Q: What does ML-DFT (r2SCAN) give for Cu$_5$Zn$_4$Ga (space group P4/mmm)?
A: The plasma frequency ω$_p$ is 8.6 eV.

Task: estimate the ML-DFT (r2SCAN) result for Ag$_4$Zn$_5$Sn (space group Immm).
Answer: plasma frequency ω$_p$ 6.9 eV

Q: What does ML-DFT (r2SCAN) give for ordered Mg$_3$Ga$_{0.5}$Al$_{0.5}$ (space group Cmmm)?
A: The plasma frequency ω$_p$ is 7.4 eV.

Q: What does ML-DFT (r2SCAN) give for Mg7NiSn8Ir4 (space group P-1)?
A: The plasma frequency ω$_p$ is 3.5 eV.